Estimates, from a fitted model

Columns: ML-estimated energy gap [eV]; ML-estimated thermal conductivity k [W/(m K)]; ML-estimated bulk modulus B [GPa]; ML-estimated average volume per atom [Å³/atom]; ML-estimated fusion temperature [K]
Na2Zn7Si2S12 | 3.62 1.44 52 20.4 1348
Rb2CdSnTe4 | 1.34 0.57 15.6 35.9 987
Ca2MgMoO6 (calcium magnesium molybdenum oxide) [I4/m, no. 87] | 2.71 3.49 138 11.50 2132
CI2Y2 | 0.80 2.37 35.3 27.5 1487
SiAsPF12 | 7.28 1.01 11.1 14.55 311
thallium calcium chloride [P4/mbm, no. 127] | 4.75 0.67 23.3 28.4 800
Na0.98Rb0.02SbTe2 | 0.53 0.67 25.0 31.6 876
AlBr4Co | 3.19 1.25 13.5 28.8 621
CsB5SrO9 | 4.64 2.46 37.0 13.02 1174
KRbBi8O13 (potassium rubidium bismuth oxide) | 2.80 0.96 38.1 18.20 1083
Ag0.94Cr0.06InO2 (silver chromium indium oxide) | 2.69 5.1 134 14.34 1640
SbPbO2F | 2.99 1.00 46.2 16.87 976
NaSrTa3O9 (sodium strontium tantalum oxide) | 4.06 1.61 134 12.90 1964
Rb2CuI4 | 1.86 0.57 11.3 42.5 614
Zn5B3Se9F | 2.70 1.72 43.4 21.6 1107
Cs2MnGe3Te8 | 0.95 0.54 15.9 36.7 817